Surrogate-model predictions for known or invented materials.

compound & space group & case & functional & remark & result \\
\hline
TaN-terminated ε-TaN-structured TaN(0001)–AgMg(110) interface & - & - & ML-r²SCAN+rVV10 & this method failed a lab check & work of separation 2.1 J/m² \\
NaAcSSe & R3m & - & ML-r²SCAN+rVV10 & - & shear modulus 22 GPa \\
ML Bi2Te3 supported on Rh(111) & - & - & ML-r²SCAN+rVV10 & - & unrelaxed work of separation 1.9 J/m² \\
KBC7 & Pmmm & (110) surface plane & ML-DFT (r2SCAN) & - & surface energy 0.9 J/m² \\
Mg3TeO6 & R-3 & C on O's site & ML-r²SCAN with HSE06 band edges & further charges may be stable & transition level above valence band (+1/0) 3.5 eV \\
cubic BeS(100)/orthorhombic Ba2In2O5(100) heterojunction & - & - & ML-r²SCAN+rVV10 with HSE06 band edges & - & valence offset (film less substrate) -0.6 eV \\
Cr2Ga2PdPtO8 & P2221 & - & ML-r²SCAN+U & - & bulk modulus 198 GPa \\
EuHfO3Cl & C2/m & - & ML-DFT (r2SCAN) & - & shear modulus 41 GPa \\